These calculated values have been blurred a little, so none is exact

formula & symmetry & system & theory & remark & result \\
\hline
alpha-quartz SiO2 & P3221 & Ge_Si-V_O complex & approximate HSE06 & the host may rearrange around Ge_Si–v_O(-2) & binding energy (positive if they attract) (Ge_Si(-1) + v_O(-1) → Ge_Si–v_O(-2)) 2.03 eV \\
wurtzite GaN & - & boron on the gallium site paired with iron replacing a gallium atom & approximate HSE06 & - & binding energy evaluated at the conduction band's bottom -0.12 eV \\
HfO2 & Pca21 & Al on Hf's site next to Si on Hf's site & approximate HSE06 & - & fixed-charge binding energy (q = 0) 0.86 eV \\
HfZrO4 & Pc & substitutional Sc on the Hf site and Sc on the Hf sublattice side by side, an ordered alloy & approximate HSE06 & - & charge-conserving binding energy for Sc_Hf(-1) + Sc_Hf(-1) → Sc_Hf–Sc_Hf(-2) 0 eV \\
zinc-blende GaAs & - & substitutional S on the As site next to the B_Ga substitutional defect & approximate HSE06 & - & binding energy when E_F lies at mid-gap -0.34 eV \\
α-Al2O3 & - & 1NN complex of Zr on the Al sublattice with one F atom in place of a host O atom & approximate HSE06 & - & binding energy of the -1 complex 2.25 eV \\